# Neural-network predictions for materials that may not exist (not simulated directly)

formula & space group & theory & predicted band-gap deformation potential dE_g/d ln V [eV] \\
\hline
Ga6CuAsS5 & P31m, no. 157 & ML-r2SCAN meta-GGA & -2.28 \\
Y2AlGeTe3Se3 & P-1 & ML-r2SCAN+rVV10 & 2.50 \\
Br2S & Cmcm, no. 63 & ML-r2SCAN meta-GGA & 0.57 \\
SnZrSr2O6 & Fm-3m, no. 225 & ML-r2SCAN meta-GGA & -10.24 \\
CdAg2SiSe4 & I-42m, no. 121 & ML-r2SCAN meta-GGA & -2.65 \\
Ba3O6As & Cmc21, no. 36 & ML-r2SCAN meta-GGA & 0.67 \\
ZnCaSrSb2 & Immm, no. 71 & ML-r2SCAN+rVV10 & 2.51 \\
NiNa4F6 & P4/mnc, no. 128 & ML-r2SCAN+U & -0.81 \\
GeSiS & P2, no. 3 & ML-r2SCAN+rVV10 & 1.08 \\
Hg3Ga3Ge2SbO14 & P321 & ML-r2SCAN meta-GGA & -3.18 \\
GeTiF6 & C2/m & ML-r2SCAN+rVV10 & 3.27 \\
HfAlZnF4 & Imma, no. 74 & ML-r2SCAN+U & 0.36 \\